# Neural-network predictions for real and hypothetical materials

Q: What does ML-r2SCAN meta-GGA give for the crystalline Lu–a-HfSiO4 interface (remark: a learned potential made the glass; this method failed a lab check)?
A: The effective workfunction Φ_eff is 3.67 eV.

Task: estimate the ML-r2SCAN meta-GGA result for Hg3Zn5Se8 in Pm, no. 6.
Answer: B0 58 GPa

Q: What does ML-r2SCAN meta-GGA give for the Mn3Ba(0001) surface in P6_3/mmc, no. 194?
A: The electron work function is 2.27 eV.

Task: estimate the ML-r2SCAN+rVV10 result for LiCuSiS3 in Cc.
Answer: effective mass of holes 1.68 mₑ

Task: estimate the ML-r2SCAN meta-GGA result for amorphous Si52Se48 (remark: a learned potential made the glass).
Answer: static dielectric constant ε0 8.1

Q: What does ML-r2SCAN meta-GGA give for a dilute Cs solute in Zr in P6/mmm?
A: The E_sol relative to the pure solute element is 3.25 eV.

Q: What does ML-r2SCAN meta-GGA give for Ru alloyed with In (T = 550 K)?
A: The grain-boundary segregation free energy ΔG_seg is -0.74 eV.

Task: estimate the ML-B3LYP result for Zn3CaS4 in I-42m, no. 121.
Answer: static k value 8.5

Q: What does ML-r2SCAN meta-GGA give for amorphous Sr56S44 oxynitride with 25% N (remark: a learned potential made the glass)?
A: The energy of formation (E_form) is -2.37 eV/atom.

Task: estimate the ML-r2SCAN meta-GGA result for the ErFeB4(101) surface in Pbam, no. 55.
Answer: surface energy γ 2.64 J/m2

Q: What does ML-r2SCAN meta-GGA give for the ZrFeRhAl(1-10) surface in P-1, no. 2?
A: The surface energy γ is 2.00 J/m2.

Task: estimate the ML-r2SCAN+rVV10 result for the Ag(110)/1L SnS2 junction.
Answer: unrelaxed W_sep 0.93 J/m2

Task: estimate the ML-HSE06 hybrid DFT result for Li on Mg's site in Mg2PN3 in Cmc21 (remark: further charges may be stable).
Answer: (0/−1) level relative to the valence band maximum 0.43 eV

Q: What does ML-r2SCAN+U give for NaFePdF6 in P4_2nm, no. 102?
A: The formation enthalpy is -2.34 eV/atom.

Q: What does ML-r2SCAN+U give for the PrEuTiO4(010) surface in Cc, no. 9 (remark: 4f levels left out)?
A: The IP is 2.47 eV.

Task: estimate the ML-r2SCAN meta-GGA result for ErCo2Ge2 in I4/mmm, no. 139 (remark: 4f levels left out).
Answer: predicted electronic band gap 0.00 eV

Task: estimate the ML-r2SCAN meta-GGA result for Sr14MgZn7Sn2F48 in Pccm, no. 49.
Answer: electron effective mass m* 1.22 mₑ

Q: What does ML-r2SCAN+rVV10 with HSE06 band edges give for monolayer BiOCl on Os(10-10) (remark: this method failed a lab check)?
A: The electron barrier height is -0.22 eV.

Q: What does ML-HSE06 hybrid DFT give for NiMnO3 in Pnnm, no. 58?
A: The ion-clamped dielectric constant is 6.50.

Task: estimate the ML-r2SCAN with HSE06 band edges result for C_Te in B6TeO12 in R-3, no. 148 (defect formation energy minimized over growth conditions) (remark: further charges may be stable).
Answer: defect formation energy E^f for a mid-gap Fermi level 4.14 eV

Task: estimate the ML-r2SCAN meta-GGA result for MoP/Si(111), with segregated P.
Answer: interfacial energy γ 1.06 J/m2

Task: estimate the ML-r2SCAN+rVV10 result for Rb3NaAs4Se12 in P2_1, no. 4.
Answer: formation enthalpy -0.57 eV/atom

Q: What does ML-r2SCAN meta-GGA give for La2Mg2Cu3Sn4Pd10 in P3m1, no. 156?
A: The plasma frequency ωp is 4.27 eV.

Task: estimate the ML-r2SCAN+rVV10 result for (SiO2)0.659(B2O3)0.099(BaO)0.132(GeO2)0.11 glass (remark: a learned potential made the glass).
Answer: Young's modulus of elasticity 49.3 GPa

Task: estimate the ML-r2SCAN+rVV10 with HSE06 band edges result for F-43m AlAs(111)A on P-3m1 Mg3Sb2(0001).
Answer: valence band offset of AlAs with respect to Mg3Sb2 -0.58 eV

Task: estimate the ML-r2SCAN meta-GGA result for the largely disordered CaIr–a-HfO2 interface, interfacial oxygen 2 nm⁻² (remark: a learned potential made the glass; this method failed a lab check).
Answer: effective workfunction Φ_eff 3.60 eV

Task: estimate the ML-r2SCAN meta-GGA result for Sc2O(TeO3)2 in C2/c.
Answer: effective mass of holes 3.4 mₑ

Task: estimate the ML-r2SCAN+rVV10 result for the Bi2AsS2(10-1) surface in C2/m, no. 12.
Answer: surface energy γ 0.49 J/m2

Q: What does an ML model of a learned potential give for amorphous Ge33Si10Ga33Se24?
A: The mass density (ρ) is 4.65 g/cc.

Q: What does ML-r2SCAN+U give for LiSiO2 in Pmmn?
A: The electron effective mass m* is 0.97 mₑ.

Task: estimate the ML-r2SCAN meta-GGA result for lithium metagermanate in Cmc2_1, no. 36.
Answer: effective mass of holes 3.7 mₑ

Task: estimate the ML-r2SCAN meta-GGA result for In and Y on each other's sites in YIn4 in Pnma (charge: 0).
Answer: energy cost of swapping two nearby atoms 1.43 eV